Estimates for ideal, clean interfaces

With ML-r²SCAN+rVV10, we obtain for P6/mmm NbB2(10-11) on I4/mcm Hf2Si(101) a work per unit area to separate the interface into two free surfaces of 3.1 J/m².
Calculations on Pm-3n Nb3Ge(111) on I4/mmm Ba4As2O(001) with ML-r²SCAN+rVV10 (remark: this method failed a lab check: work of separation) yield a work per unit area to separate the interface into two free surfaces of 1.43 J/m².
Calculations on P63/mmc TaS2(0001) on Cmc21 Ag5SbS4(110) with ML-r²SCAN+rVV10 (remark: this method failed a lab check: work of separation) yield a work per unit area to separate the interface into two free surfaces of 0.29 J/m².
Calculations on SrAgP(101̄4) deposited on K₂UO₄(001) with ML-r²SCAN+rVV10 yield a work per unit area to separate the interface into two free surfaces of 0.49 J/m².
With ML-r²SCAN+rVV10, we obtain for KCl(100) deposited on BaAgP(101̄0) a work per unit area to separate the interface into two free surfaces of 0.44 J/m².
Calculations on TiAlN₂(001) [rock salt (100)] deposited on Cu₂O(110) with ML-r²SCAN+rVV10 (remark: this method failed a lab check: work of separation) yield a work per unit area to separate the interface into two free surfaces of 2.52 J/m².
Calculations on Ti₃O(101̄1) deposited on V₂AlC(0001) with ML-r²SCAN+rVV10 yield a work per unit area to separate the interface into two free surfaces of 4.23 J/m².
With ML-r²SCAN+rVV10, we obtain for NbAs(001) deposited on TiB₂(101̄2) a work per unit area to separate the interface into two free surfaces of 4.19 J/m².
With ML-r²SCAN+rVV10, we obtain for Ir(001) on Hf-ended orthorhombic perovskite-type SrHfO₃(010) (remark: this method failed a lab check: a work of adhesion's change between two substrates) a reversible work per unit area to separate the interface into two free surfaces of 1.8 J/m².
With ML-r²SCAN+rVV10, we obtain for Pd₇Se₄(110) deposited on CaMoO₄(101) (remark: this method failed a lab check: work of separation) a work per unit area to separate the interface into two free surfaces of 0.78 J/m².
With ML-r²SCAN+rVV10, we obtain for CuScO₂(101̄0) deposited on ZnO(0001)A a work per unit area to separate the interface into two free surfaces of 1.73 J/m².
Calculations on ScB₂(0001) deposited on TiRu(111) with ML-r²SCAN+rVV10 yield a work per unit area to separate the interface into two free surfaces of 5.31 J/m².
Calculations on Mo₃Ge(100) deposited on Na(110) with ML-r²SCAN+rVV10 yield a work per unit area to separate the interface into two free surfaces of 1.54 J/m².
With ML-r²SCAN+rVV10, we obtain for Ta(110) on GeO2(0001) (quartz structure) (remark: this method failed a lab check: a work of adhesion's change between two substrates) a reversible work per unit area to separate the interface into two free surfaces of 2.11 J/m².
Calculations on Tm₂O₃(110) deposited on c-BN(110) with ML-r²SCAN+rVV10 yield a work per unit area to separate the interface into two free surfaces of 1.9 J/m².
Calculations on Nb₅Se₄(110) deposited on SrGa₂Te₄(010) with ML-r²SCAN+rVV10 (remark: this method failed a lab check: work of separation) yield a work per unit area to separate the interface into two free surfaces of 0.36 J/m².